Machine-learning estimates, not calculations

1. Pnma CaMnO3(010)/C2/c BiVO4(010) interface: ML-estimated r2SCAN+rVV10 interfacial work of separation 1.76 J/m^2
2. Cmcm NiB(111)/P4/mbm V3B2(110) interface: ML-estimated r2SCAN+rVV10 interfacial work of separation 5.09 J/m^2
3. P-4m2 InGaAs2(112) [zincblende (110)]/Fd-3m ZnGa2O4(110) interface: ML-estimated r2SCAN+rVV10 interfacial work of separation 1.17 J/m^2
4. Pm-3m TlCl(110)/Cmce LaOS(201) interface: ML-estimated r2SCAN+rVV10 interfacial work of separation 0.67 J/m^2
5. CoAl(110) on top of MoO2(010) (tugarinovite structure): ML-estimated r2SCAN+rVV10 (remark: this method has passed no lab check, and failed one on pairs that react) interfacial work of separation 1.84 J/m^2
6. P4132 Ta3Al2C(110) on P21/m TaSe3(001): ML-estimated r2SCAN+rVV10 interfacial work of separation 2.21 J/m^2
7. Pm-3m TmAu(110)/Fddd Ag2SeO4(011) interface: ML-estimated r2SCAN+rVV10 (remark: this method failed a lab check: work of separation) interfacial work of separation 2.8 J/m^2
8. Fd-3m YNi2(111)/P6/mmm MgB2(10-11) interface: ML-estimated r2SCAN+rVV10 interfacial work of separation 3.12 J/m^2
9. Pa-3 PdSb2(110) on I-42d CuGaS2(110): ML-estimated r2SCAN+rVV10 (remark: this method failed a lab check: work of separation) interfacial work of separation 1.01 J/m^2
10. Im-3m Ta(110)/Pnnm CuSe2(001) interface: ML-estimated r2SCAN+rVV10 interfacial work of separation 3.86 J/m^2
11. P-3m1 CaMg2Bi2(0001) on R-3c AlF3(0001): ML-estimated r2SCAN+rVV10 interfacial work of separation 1.06 J/m^2
12. R-3m SnSb2Te4(0001)/P63/mmc LaSeF(0001) interface: ML-estimated r2SCAN+rVV10 interfacial work of separation 0.33 J/m^2
13. Fm-3m Cu(111)/P2/c ScTaO4(110) interface: ML-estimated r2SCAN+rVV10 (remark: this method failed a lab check: work of separation) interfacial work of separation 0.79 J/m^2
14. Fm-3m Au(100) on P6/mmm NdGa2(10-12): ML-estimated r2SCAN+rVV10 interfacial work of separation 2.76 J/m^2
15. P63mc CdBr2(0001)/I4/mcm TlInSe2(100) interface: ML-estimated r2SCAN+rVV10 interfacial work of separation 0.18 J/m^2
16. Pm-3m TaIr3(110) on P63/mmc YSF(10-10): ML-estimated r2SCAN+rVV10 (remark: this method failed a lab check: work of separation) interfacial work of separation 1.78 J/m^2
17. Fd-3m ZrW2(100)/P-4m2 Ga2AsP(112) [zincblende (110)] interface: ML-estimated r2SCAN+rVV10 (remark: this method failed a lab check: work of separation) interfacial work of separation 3.44 J/m^2
18. P63/mmc TaS2(0001) on P21/m Ir4Si5(001): ML-estimated r2SCAN+rVV10 interfacial work of separation 1.36 J/m^2
19. I4/mmm Y2BiO2(101)/I-43d Sc4C3(100) interface: ML-estimated r2SCAN+rVV10 (remark: this method failed a lab check: work of separation) interfacial work of separation 1.82 J/m^2
20. Fm-3m NdTe(100)/P21/c NdS2(100) interface: ML-estimated r2SCAN+rVV10 (remark: this method failed a lab check: work of separation) interfacial work of separation 0.85 J/m^2
21. Pm-3m TiIr3(110)/P63/mmc NiSb(10-11) interface: ML-estimated r2SCAN+rVV10 interfacial work of separation 3.75 J/m^2
22. Cu(111) on ZrO2(001) (tetragonal zirconia structure): ML-estimated r2SCAN+rVV10 (remark: this method failed a lab check: a work of adhesion's change between two substrates) interfacial work of separation 0.86 J/m^2
23. Li(110) on top of CaO(001) (rock salt structure): ML-estimated r2SCAN+rVV10 (remark: this method failed a lab check: a work of adhesion's change between two substrates) interfacial work of separation 0.72 J/m^2
24. F-43m NdPdBi(100)/R-3c AlF3(01-12) interface: ML-estimated r2SCAN+rVV10 interfacial work of separation 0.84 J/m^2
25. F-43m GaP(110)/Pnma GdScO3(110) interface: ML-estimated r2SCAN+rVV10 interfacial work of separation 0.99 J/m^2
26. Fm-3m ZrN(100)/P-3m1 Ta2C(10-10) interface: ML-estimated r2SCAN+rVV10 interfacial work of separation 3.68 J/m^2
27. P-3m1 Ta2C(0001)/C2/m As2Te3(100) interface: ML-estimated r2SCAN+rVV10 (remark: this method failed a lab check: work of separation) interfacial work of separation 3.02 J/m^2
28. Fm-3m Co(100) on P63/mmc ZrNi3(10-11): ML-estimated r2SCAN+rVV10 interfacial work of separation 4.04 J/m^2
29. P213 PtAl(111)/Fd-3m Si(111) interface: ML-estimated r2SCAN+rVV10 (remark: this method failed a lab check: work of separation) interfacial work of separation 3.66 J/m^2
30. Pd(111) on top of GaPO4(01−12) (berlinite structure): ML-estimated r2SCAN+rVV10 (remark: this method failed a lab check: a work of adhesion's change between two substrates) interfacial work of separation 1.01 J/m^2
31. Fd-3m SrPd2(111)/Pm-3m PaIr3(111) interface: ML-estimated r2SCAN+rVV10 interfacial work of separation 3.22 J/m^2
32. P213 CoSi(110)/Fm-3m Ni(111) interface: ML-estimated r2SCAN+rVV10 interfacial work of separation 3.82 J/m^2